Surrogate-model predictions

| formula | functional | remark | work of separation [J/m²] |
|---|---|---|---|
| NdSe(100)/PtSn(101̄1) junction | ML-predicted r²SCAN+rVV10 | - | 2.09 |
| Ir(111)/Zr₉S₂(101) junction | ML-predicted r²SCAN+rVV10 | - | 5.19 |
| Cu3Au(111) on KMgF3(110) (cubic perovskite structure) | ML-predicted r²SCAN+rVV10 | this method failed a lab check: a work of adhesion's change between two substrates | 0.48 |
| Cmc21 BaMgF4(010) on R-3m SmSI(0001) | ML-predicted r²SCAN+rVV10 | - | 0.24 |
| R-3m Ba2NF(10-14) on P4/nmm Bi2OS2(001) | ML-predicted r²SCAN+rVV10 | - | 0.66 |
| TiSi₂(001) (Fddd)/LaCd(111) junction | ML-predicted r²SCAN+rVV10 | - | 2.18 |
| CdTe(110)/ZrOS(110) junction | ML-predicted r²SCAN+rVV10 | - | 0.38 |
| NbIr(100)/HgCdO₂(111̄) junction | ML-predicted r²SCAN+rVV10 | this method failed a lab check: work of separation | 4.1 |
| PdHg(101)/SrCaSi(001) junction | ML-predicted r²SCAN+rVV10 | this method failed a lab check: work of separation | 1.6 |
| ZnV₂O₆(001)/GaF₃(101̄4) junction | ML-predicted r²SCAN+rVV10 | - | 0.79 |
| Ir(111)/Zn₃Mo₂O₉(001) junction | ML-predicted r²SCAN+rVV10 | this method failed a lab check: work of separation | 1.26 |
| ThGe(100)/CoO(100) junction | ML-predicted r²SCAN+rVV10 | this method failed a lab check: work of separation | 1.28 |